crystal; symmetry; system; method; result
monoclinic PdSnSe3; C2/m, No. 12; -; ML-r²SCAN+rVV10; predicted band gap with SOC 0.83 eV
monoclinic Y2Ta5Ti12Ir2W3; C2/m, No. 12; -; ML-DFT-r2SCAN; fractional change in magnetic moment per fractional change in volume 5.21
triclinic DyAlW2O8; P-1, No. 2; -; ML-DFT-r2SCAN; normal-incidence reflectance below the band gap 0.143
monoclinic Cu3MnO; Pm, No. 6; -; ML-DFT-r2SCAN; FM stabilisation energy against the most favourable competing order -76 meV per magnetic atom
tetragonal Zn2PbO3; P-4n2, No. 118; -; ML-r²SCAN shifted to the HSE06 gap; RI at 589 nm 2.28
Sc5GaNiPdRh2; Pnma; -; ML-DFT-r2SCAN; magnitude of the spin polarisation P at the Fermi energy 2.6 %
Rb5GeAs3; P21/c; -; ML-DFT-r2SCAN; ratio of bulk to shear moduli (K/G) 1.92
Sr3CuSb2O9; P63/mmc; (0001) surface, from the bulk band edges; ML-r²SCAN+U; electron affinity (EA) 3.61 eV
In0.9375Ga0.0625As/In0.25Al0.5625Ga0.1875As0.5Sb0.5 on InAs(001); -; -; ML-HSE06 + SOC; predicted bandgap of In0.9375Ga0.0625As 0.271 eV
tetragonal Ra24CdCu4Ni3O32; I4/mmm, No. 139; -; ML-r²SCAN+U; predicted band gap with SOC 1.07 eV
Sr3Ga3Si2; Cmcm; -; ML-DFT-r2SCAN; VLT (10 nm film) 29.0 %
orthorhombic H2InSn; Pmmn, No. 59; -; ML-DFT-r2SCAN; imaginary part of the interband dielectric function at 1.25 eV 22.6
La3Fe2F3; C2/m; -; ML-DFT-r2SCAN; mean-field ordering temperature 861 K
rhombohedral YBi(LuO3)2; R-3, No. 148; -; ML-DFT-r2SCAN; shear wave velocity 2.72 km s⁻¹
cubic NaBiMo2O6; Fm-3m, No. 225; -; ML-DFT-r2SCAN; imaginary part of the interband dielectric function at 2 eV 1.71
rhombohedral Ca3LaAl8; R3m, No. 160; -; ML-DFT-r2SCAN; characteristic Debye temperature Θ 466 K